Values estimated by a neural network for known or invented materials (not first-principles results):

With ML-DFT (r2SCAN), we obtain for a (011)-oriented Y3Ru surface (Pnma, no. 62) a surface energy σ of 1.1 J m-2.